Estimates, from a fitted model

Columns: ML-estimated volume per atom V₀ [Å³]; ML-estimated highest phonon frequency [cm-1]
NiP1.2As0.8O4 = 12.07, 1112
HgSb4Se8 = 26.9, 225
H2NaO9ScTe2 = 11.41, 1555
AsH6CN3F6 = 10.43, 2947
Ca2IO3Sc = 17.53, 664
O6Si4Sr11 = 23.6, 483
Nd4Os6S19 = 19.07, 402
Al16Hf6Ir7 = 15.79, 444
F11Ir3La3 = 14.94, 499
CdF8Fe2 = 13.40, 632
AsIO8Pr4 = 16.77, 782
F6H7IN2S = 11.85, 2794
CoErGe2 = 17.17, 279
F6FeZn2 = 11.82, 519
KAl9Co2 (P6/mmm) = 17.58, 410
CaHf3H4N2O = 10.53, 1333
AlFeLa2O6 = 11.61, 728
As2CuHNaO7 = 11.91, 1625
ClHo6Na3O10 = 14.75, 618
Ba1.94Sr0.06Er2O5 (P21/c, no. 14) = 17.21, 636
Pd0.03Ag0.97Te4Au (P2/c, no. 13) = 27.7, 163
ErPt2Sn3 = 21.6, 194
AlBaCdF7 = 13.45, 646
BaCs2O14Ti6 = 13.80, 909
Ce0.01Er0.99NiSb = 20.6, 190
Ge2O7RhSm = 12.67, 857
As6Ba6KLaS17 = 27.2, 411
NPd2Tb = 14.99, 442
K8MgO8S = 18.47, 844
CuGeMn = 14.18, 267
LiH6C4O2Cl = 10.11, 3119
Al5Ca6Te15 = 31.7, 351